Surrogate-model predictions

## monoclinic HfO2, Be_Hf-Mo_Hf complex
estimated HSE06 results
remark: shallow levels aren't counted
E_C − ε(-2/-3): 0.7 eV

## alpha-alumina, pair made of an interstitial vanadium atom and germanium incorporated on the aluminum sublattice
ML-predicted HSE06 results
remark: shallow levels aren't counted
double acceptor level (−/2−) below E_c: 1.07 eV